| compound | method | remark | VBM of Cd$_{0.625}$Mg$_{0.375}$Te relative to MgS$_{0.375}$Te$_{0.625}$ [eV] |
|---|---|---|---|
| CdMgTe (62.5% Cd)/MgSTe (62.5% Te) heterojunction, coherently strained to (110)-oriented CdTe | ML-HSE06+SOC | this method failed a lab check | 0.37 |